Values estimated by a neural network for materials that may not exist

ML-r2SCAN+rVV10 gives In2AlCrTe6 in C2/c, No. 15 a conduction-band effective mass of 1.44 m0. ML-GGA-PBEsol gives Mn2CoSn3 in Cmmm a bulk resistivity at room temperature of 34.6 μΩ-cm. ML-r2SCAN meta-GGA gives a neutral vacant Sc site in Sc20Si5Te6S9 in R-3m, No. 166 (in the scandium-rich limit) a defect formation enthalpy ΔHf of 1.14 eV. ML-r2SCAN meta-GGA gives a single Pt ↔ Ga site swap in Ba8PtGa2 in C2/m, No. 12 (charge: 0) a swap energy ΔE_swap for two nearby atoms of 0.34 eV.